1. a-As₃₀Se₇₀: ML-r2SCAN+D3 (remark: a learned potential made the glass) predicted band gap (tail states excluded) 1.63 eV
2. Cu₂CdSiSeTe₃ [Cm], Te vacancy (V_{Te}): ML-r2SCAN with HSE06 band edges (remark: further charges may be stable) (0/−1) defect level above the top of the valence band 0.97 eV
3. Mn3Pd on amorphous SiO2: ML-DFT (r2SCAN) (remark: a learned potential made the glass) work of separation W_sep without relaxation 0.63 J m⁻²
4. BaSrCaN₂ [P1̄]: ML-DFT (r2SCAN) predicted Eg 0.89 eV
5. Ir₅Bi₈ [C2/m], (001) slab: ML-r2SCAN+rVV10 surface energy per unit area 0.60 J m⁻²
6. a-Si₀.₈₇B₀.₀₈Ba₀.₀₅O₁.₃₈₉N₀.₃₄₇: ML-r2SCAN+rVV10 (remark: a learned potential made the glass) density 2.55 g/cm3
7. YMg₂TaN₄ [I4̄2m]: ML-DFT (r2SCAN) bulk elastic modulus 128 GPa
8. PbSe(110)/Si(110) interface: ML-r2SCAN+rVV10 (remark: this method failed a lab check) ideal work of separation (W_sep) 1.36 J m⁻²
9. Na₂ZnPd₂O₆ [C2/m]: ML-DFT (r2SCAN) effective hole mass 3.7 m₀
10. TaRuAs [F4̄3m], O atom occupying an As lattice site (O_{As}), in the growth that favours it most: ML-r2SCAN with HSE06 band edges (remark: further charges may be stable) formation energy ΔEf with the Fermi level at the center of the bandgap 5.78 eV
11. Sr₄Ti₃Nb₂O₁₅ [R3̄m], (101̄4) slab: ML-DFT (PBEsol) ionization potential (IP) 5.69 eV
12. amorphous Sb29Ga9Te62: ML-r2SCAN+D3 (remark: a learned potential made the glass) formation energy per atom (ΔEf) -0.06 eV atom⁻¹